Estimates for ideal, clean interfaces

With ML-r²SCAN+rVV10, we obtain for orthorhombic Bi2SiO5 (110) with a hexagonal Mg (10-10) overlayer (remark: this method failed a lab check: work of separation) a separation work of 1.92 J/m2.

With ML-r²SCAN+rVV10, we obtain for hexagonal Nb3Se4 (10-10) with a tetragonal InBi (001) overlayer a separation work of 0.83 J/m2.

Calculations on cubic AlP (110) with a cubic TmAu (110) overlayer with ML-r²SCAN+rVV10 (remark: this method failed a lab check: work of separation) yield a separation work of 1.81 J/m2.

With ML-r²SCAN+rVV10, we obtain for cubic LiBr (100) with an orthorhombic Sb2S3 (101) overlayer a separation work of 0.21 J/m2.

With ML-r²SCAN+rVV10, we obtain for cubic CsF (110) with a TiO2 (101) (I4_1/amd) overlayer a separation work of 0.71 J/m2.

Calculations on Fd-3m Ge(100) on Fd-3m Si(100) with ML-r²SCAN+rVV10 yield a separation work of 2.53 J/m2.

With ML-r²SCAN+rVV10, we obtain for Fm-3m YB12(111) on P63/mmc Ti3AlC2(0001) a separation work of 8.23 J/m2.

With ML-r²SCAN+rVV10, we obtain for cubic LiCl (100) with a tetragonal FePt (101) overlayer (remark: this method failed a lab check: work of separation) a separation work of 0.4 J/m2.

With ML-r²SCAN+rVV10, we obtain for trigonal Sc2C (0001) with a TaN (11-20) (P-6m2) overlayer a separation work of 3.28 J/m2.

Calculations on cubic ZrB12 (100) with a tetragonal TiH2 (101) overlayer with ML-r²SCAN+rVV10 yield a separation work of 2.71 J/m2.

Calculations on anti-Ruddlesden–Popper Ca4Bi2O (001) with a cubic ZrRu (100) overlayer with ML-r²SCAN+rVV10 (remark: this method failed a lab check: work of separation) yield a separation work of 2.21 J/m2.

Calculations on R-3m LiCoO2(10-14) on I41/a BaMoO4(001) with ML-r²SCAN+rVV10 yield a separation work of 0.83 J/m2.

With ML-r²SCAN+rVV10, we obtain for PbFCl-type LaSF (001) with a tetragonal BaWO4 (001) overlayer a separation work of 1.1 J/m2.

With ML-r²SCAN+rVV10, we obtain for cubic LuMg (100) with a fcc Co (111) overlayer a separation work of 3.48 J/m2.

With ML-r²SCAN+rVV10, we obtain for orthorhombic BiF3 (101) with a trigonal ZrTe2 (0001) overlayer (remark: this method failed a lab check: work of separation) a separation work of 0.21 J/m2.

Calculations on palmierite-type Ba3V2O8 (01-12) with a hexagonal Sc5Si3 (10-10) overlayer with ML-r²SCAN+rVV10 (remark: this method failed a lab check: work of separation) yield a separation work of 1.44 J/m2.